Estimates, from a fitted model

ML-estimated mean atomic volume [Å³/atom]:
CsUSO6: 18.19
USn4: 25.6
SrUZnO6: 13.64
K2UCr2O10: 16.49
ThP4O12: 14.11
Th5Ge4: 25.9
PuNb2O7: 12.99
Na2AlUO4F3 (Pbcn): 13.01
UH9O3S2F5: 11.45